Compound & Functional & Remark & Hole barrier from the first layer into the second [eV] \\
\hline
In0.4375Ga0.5625P/In0.75Al0.25As on InP(001) & ML-HSE06+SOC & this method failed a lab check & -0.17 \\
In$_{0.4375}$Ga$_{0.5625}$As$_{0.4375}$Sb$_{0.5625}$/In$_x$Al$_{1-x}$As (x = 0.6875) interface, (001) orientation, at the in-plane lattice constant of InP & ML-HSE06+SOC & this method failed a lab check & 0.74 \\
Si$_{1-x}$Ge$_x$ (x = 0.8125)/Si$_{0.0625}$Ge$_{0.84375}$Sn$_{0.09375}$ interface, (001) orientation, at the in-plane lattice constant of GaP & ML-HSE06+SOC & this method failed a lab check & -0.36 \\
GaAs$_{1-x}$P$_x$ (x = 0.125)/aluminum arsenide interface, (001) orientation, at the in-plane lattice constant of GaP & ML-HSE06+SOC & this method failed a lab check & 0.55 \\